Within ML-HSE06, V4Ni2O9 (space group Cc, monoclinic) is found to have an ion-clamped dielectric constant of 6.9.
Mn2PdS6 (space group C2/m) was studied in ML-r2SCAN+rVV10 and HSE06, where its ion-clamped dielectric constant equals 14.
CaTa10O15 (space group Cmce) was studied in ML-HSE06, where its ion-clamped dielectric constant equals 7.7.
Within ML-HSE06, SrMg35ZnO37 (space group P-4m2) is found to have an ion-clamped dielectric constant of 3.0.
Within ML-r2SCAN and r2SCAN+rVV10, Ga2TeS4 (space group I4/m, tetragonal) is found to have an ion-clamped dielectric constant of 7.4.
AlLa15Mg8O32 (space group R-3m, rhombohedral) was studied in ML-PBE0, where its ion-clamped dielectric constant equals 3.7.
C4H14F5P2Nb (space group Ibam, orthorhombic) was studied in ML-r2SCAN and r2SCAN+rVV10, where its ion-clamped dielectric constant equals 2.5.
Within ML-HSE06, CdGaVO4 (space group C2/m) is found to have an ion-clamped dielectric constant of 4.2.
Within ML-r²SCAN, TiZnMgO4 (space group P-1, triclinic) is found to have an ion-clamped dielectric constant of 4.0.
BaRb4Si3O9 (space group R32, rhombohedral) was studied in ML-HSE06, where its ion-clamped dielectric constant equals 2.5.
FeNiSe4 (space group P2_1/c, monoclinic) was studied in ML-r²SCAN, where its r2SCAN electronic dielectric constant equals 17.
Mg2TeSe (space group I-42d) was studied in ML-HSE06, where its ion-clamped dielectric constant equals 4.7.
Ni2CuRb6Cl9F3 (space group Amm2, orthorhombic) was studied in ML-HSE06, where its ion-clamped dielectric constant equals 2.6.
CsLiPuCl5 (space group C2/c) was studied in ML-HSE06, where its ion-clamped dielectric constant equals 2.6.
Within ML-r²SCAN, Al2(CN2)3 (space group R-3c) is found to have an ion-clamped dielectric constant of 3.7.
Within ML-r2SCANh, ZrCe2Ca3P6 (space group P-1, triclinic) is found to have an ion-clamped dielectric constant of 13.